Estimated by a model fitted to DFT

{"compound": "zinc-blende InP", "space_group": "F-43m", "system": "P on In's site next to interstitial F", "method": "surrogate HSE06 hybrid DFT", "association energy (P(In)× + Fᵢ′ -> (P(In)–Fᵢ)′, isolated defects minus complex) [eV]": 0.51}
{"compound": "diamond cubic Si", "space_group": "Fd-3m", "system": "interstitial Co next to interstitial Na", "method": "ML-estimated HSE06 hybrid DFT", "association energy (neutral defects, isolated defects minus complex) [eV]": 0.23}
{"compound": "h-BN", "space_group": "P6₃/mmc", "system": "Mnᵢ-Ba(B) associate", "method": "surrogate HSE06 hybrid DFT", "association energy (Ba(B)′ + Mnᵢ× -> (Ba(B)–Mnᵢ)′, isolated defects minus complex) [eV]": 1.2}
{"compound": "bixbyite Y₂O₃", "system": "Niᵢ-Ca(Y) associate", "method": "ML-predicted HSE06 hybrid DFT", "association energy (neutral defects, isolated defects minus complex) [eV]": 3.13}
{"compound": "4H-SiC", "space_group": "P6₃mc", "system": "Zn(Si)-O(C) associate", "method": "surrogate HSE06 hybrid DFT", "association energy (neutral defects, isolated defects minus complex) [eV]": 6.28}
{"compound": "fluorite CaF₂", "system": "V(Ca)-Nb(Ca) associate", "method": "ML-predicted HSE06 hybrid DFT", "association energy (Nb(Ca)× + V(Ca)′′ -> (Nb(Ca)–V(Ca))′′, isolated defects minus complex) [eV]": 0.16}
{"compound": "GaSb", "system": "Y(Ga)-Se(Sb) associate", "method": "ML-estimated HSE06 hybrid DFT", "association energy (p-type limit, E_F = E_v, isolated defects minus complex) [eV]": 0.41}
{"compound": "zinc-blende SiGe", "system": "Fᵢ-Ag(Si) associate, an ordered alloy", "method": "ML-HSE06 hybrid DFT", "association energy (Ag(Si)× + Fᵢ• -> (Ag(Si)–Fᵢ)•, isolated defects minus complex) [eV]": 0.42}
{"compound": "MgO", "system": "V(O)-P(O) associate", "method": "ML-estimated HSE06 hybrid DFT", "association energy (P(O)′ + V(O)× -> (P(O)–V(O))′, isolated defects minus complex) [eV]": 0.37}
{"compound": "alpha-quartz GeO₂", "system": "Clᵢ-Y(Ge) associate", "method": "ML-predicted HSE06 hybrid DFT", "association energy (Y(Ge)• + Clᵢ• -> (Y(Ge)–Clᵢ)••, isolated defects minus complex) [eV]": 0.77}
{"compound": "α-Al2O3", "space_group": "R-3c", "system": "Ca on Al's site next to S on O's site", "method": "surrogate HSE06 hybrid DFT", "association energy (Ca(Al)• + S(O)••• -> (Ca(Al)–S(O))••••, isolated defects minus complex) [eV]": 3.21}
{"compound": "cuprite (Cu₂O)", "system": "Y(Cu)-N(O) associate", "method": "ML-HSE06 hybrid DFT", "association energy (N(O)′ + Y(Cu)•• -> (N(O)–Y(Cu))•, isolated defects minus complex) [eV]": 1.47}
{"compound": "bixbyite In2O3", "space_group": "Ia-3", "system": "S on O's site next to interstitial Cl", "method": "ML-HSE06 hybrid DFT", "association energy (S(O)× + Clᵢ• -> (S(O)–Clᵢ)•, isolated defects minus complex) [eV]": 0.24}
{"compound": "monoclinic ZrO₂", "space_group": "P2₁/c", "system": "Clᵢ-Cu(Zr) associate", "method": "surrogate HSE06 hybrid DFT", "association energy (Cu(Zr)′′ + Clᵢ• -> (Cu(Zr)–Clᵢ)′, isolated defects minus complex) [eV]": 1.81}
{"compound": "GaAs", "system": "Cl(As)-Be(Ga) associate", "method": "surrogate HSE06 hybrid DFT", "association energy (Be(Ga)′ + Cl(As)•• -> (Be(Ga)–Cl(As))•, isolated defects minus complex) [eV]": 0.89}
{"compound": "GaN", "system": "Sr(Ga)-Ca(Ga) associate", "method": "estimated HSE06 hybrid DFT", "association energy (Ca(Ga)′ + Sr(Ga)′ -> (Ca(Ga)–Sr(Ga))′′, isolated defects minus complex) [eV]": -0.49}